Estimates for ideal, clean interfaces

NiCl₂ (0001) [R3̄m] on top of Sr₂NBr (0001) [R3̄m] by ML-estimated r2SCAN+rVV10 => work of separation 0.18 J/m^2
PtAl (100) [P2₁3] on top of Au (111) [Fm3̄m] by ML-estimated r2SCAN+rVV10 => work of separation 2.52 J/m^2
NdGa₂ (0001) [P6/mmm] on top of Ni₃Se₂ (101̄1) [R32] by ML-estimated r2SCAN+rVV10 => work of separation 2.34 J/m^2
FePt (101) [P4/mmm] on top of MoGe₂ (100) [Pnma] by ML-estimated r2SCAN+rVV10 => work of separation 2.9 J/m^2
Cmcm YGe(001) on Cmcm Y3Ge4(001) by ML-estimated r2SCAN+rVV10 => work of separation 2.49 J/m^2
P4/mmm TiAl(110) on Pnnm In4Se3(100) by ML-estimated r2SCAN+rVV10 (remark: this method failed a lab check: work of separation) => work of separation 1.75 J/m^2
I41/amd YSi2(001) on P4/nmm SrHCl(001) by ML-estimated r2SCAN+rVV10 (remark: this method failed a lab check: work of separation) => work of separation 0.55 J/m^2
Au (111) [Fm3̄m] on top of AlF₃ (0001) [R3̄c] by ML-estimated r2SCAN+rVV10 (remark: this method failed a lab check: work of separation) => work of separation 0.31 J/m^2
ZrSi₂ (021) [Cmcm] on top of Sn (100) [I4₁/amd] by ML-estimated r2SCAN+rVV10 => work of separation 1.32 J/m^2
NiSi₂ (111) [Fm3̄m] on top of W (111) [Im3̄m] by ML-estimated r2SCAN+rVV10 => work of separation 4.2 J/m^2
Fm-3m Co2FeSi(110) on P63/mcm Hf5Si3(10-10) by ML-estimated r2SCAN+rVV10 => work of separation 4.33 J/m^2
Cu (100) [Fm3̄m] on top of Ta₂Se₃ (101̄) [P2₁/m] by ML-estimated r2SCAN+rVV10 => work of separation 1.23 J/m^2
Pm-3m HoRh(100) on F-43m GaP(100) by ML-estimated r2SCAN+rVV10 (remark: this method failed a lab check: work of separation) => work of separation 3.53 J/m^2
Ag(001) on Sr2TiO4(001) (K2NiF4 structure) by ML-estimated r2SCAN+rVV10 (remark: this method failed a lab check: a work of adhesion's change between two substrates) => work of separation 0.7 J/m^2
Ce (111) bonded to CaWO₄ (112) by ML-estimated r2SCAN+rVV10 (remark: this method failed a lab check: a work of adhesion's change between two substrates) => work of separation 1.4 J/m^2
Fm-3m K2PtCl6(111) on P-3m1 CaI2(0001) by ML-estimated r2SCAN+rVV10 => work of separation 0.16 J/m^2